# Estimates from a network trained on simulations for possibly hypothetical materials (not simulated directly)

Calculations on substitutional Fe on the Ge site in orthorhombic GeTaO4 in #74 with an ML model of the study of a defect (r²SCAN, against HSE06's band edges) (remark: further charges may be stable) yield a ΔH_f of the defect at E_F = E_VBM + E_g/2 in its most favorable growth limit of 0.9 eV.

With ML-r2SCAN meta-GGA, we obtain for a-Hf23.9Si8.8Ba1O66.3 (remark: a learned potential made the glass) a static k value of 14.

With ML-r2SCAN meta-GGA, we obtain for crystalline Mo3Ta/a-Al2O3, with 2 O/nm² at the interface (remark: a learned potential made the glass) an ideal work of separation with unrelaxed surfaces of 2.1 J/m^2.

Calculations on monoclinic PH5C6Br2F5 in #12 with ML-HSE06 hybrid DFT yield a predicted bandgap of 4.4 eV.